These calculated values have been blurred a little, so none is exact.

The short answer is that the approximate r2SCAN (Ansatz, relaxing) GB segregation energy E_seg per defect for a Σ17(223) grain boundary in Cu with Si in hole 1 and Si in hole 2 is about -0.32 eV.
The GB segregation energy E_seg per defect obtained with approximate LDA (Quantum ESPRESSO, on a learned potential's structure) for a (10-14) grain boundary in ruthenium with carbon occupying interstitial position 1 is about -1.63 eV.
Evaluating the GB segregation energy E_seg per defect for the Cl-doped W Σ9(114) GB (configuration 2, dopant in place of the host atom with large free volume) with approximate r2SCAN (VASP, on a learned potential's structure, cutoff ev: 450, mesh ang: 32, semicore: True) gives -2.13 eV.
Here the GB segregation energy E_seg per defect for a Σ5(210) grain boundary in Cu with S in hole 3 and C for its tight atom, in a 2-fold cell is given by approximate r2SCAN (Ansatz, on a learned potential's structure, mesh ang: 32) as -0.80 eV.
The approximate r2SCAN (Ansatz, relaxing) prediction for the GB segregation energy E_seg per defect of a Σ3(111) grain boundary in Cu with B for its roomy atom is -0.37 eV.
Note that the approximate HSE06 (Ansatz, on a learned potential's structure, coarse mesh) GB segregation energy E_seg per defect for the C-doped Ru (21-30) GB (model 2, interstitial site 1) is about -1.24 eV.
Here the GB segregation energy E_seg per defect for a Σ5(100) twist grain boundary in W with C at interstitial site 2 is given by approximate r²SCAN as -3.93 eV.
